Q: What does ML-r²SCAN give for trigonal Sr2Ba3Sb5P5O30 (space group P312)?
A: The clamped-ion dielectric permittivity ε(∞) is 2.9.

Q: What does ML-r2SCAN+rVV10 give for two-layer PdPS (remark: this method failed a lab check)?
A: The work of adhesion (Wad) is 0.44 J m-2.

Q: What does ML-r²SCAN give for the rhombohedral InBe3PSe3 (11-20) surface (space group R3m)?
A: The ionization energy is 5.7 eV.

Task: estimate the ML-RPBE result for the rhombohedral As2InTe4 (0001) surface (space group R-3m).
Answer: RPBE ΔE_ads(*N) 2.2 eV

Q: What does ML-r²SCAN give for the triclinic Ba2Sc2B4O11 (102) surface (space group P-1) (from the bulk band edges)?
A: The ionization energy is 5.9 eV.

Q: What does ML-r2SCAN with HSE06 band edges give for the YAg/InGaP2(001) contact (remark: this method failed a lab check)?
A: The Schottky barrier height for electrons is 0.5 eV.

Task: estimate the ML-RPBE result for the (20-1) surface of YPd3As2 (space group C2/m).
Answer: RPBE ΔE_ads(*N) 0.6 eV

Task: estimate the ML-r²SCAN result for monoclinic Ir3RhCo4 (space group C2/m).
Answer: bulk resistivity at room temperature 19 uOhm cm